Estimated by a model fitted to DFT

With ML-r2SCAN+rVV10, we obtain for Pt(111) on NbO(110) (niobium monoxide structure) (remark: this method has passed no lab check, and failed one on pairs that react) an interfacial work of separation of 3.92 J/m2.

With ML-r2SCAN+rVV10, we obtain for Os(10-10)/SnO(001) (remark: this method failed a lab check: work of separation) an interfacial work of separation of 1.92 J/m2.

Calculations on ScAl3(110)/Ca2V2O7(001) with ML-r2SCAN+rVV10 (remark: this method failed a lab check: work of separation) yield an interfacial work of separation of 1.58 J/m2.

Calculations on Tb(10-10)/Ti3AlC2(0001) with ML-r2SCAN+rVV10 yield an interfacial work of separation of 2.9 J/m2.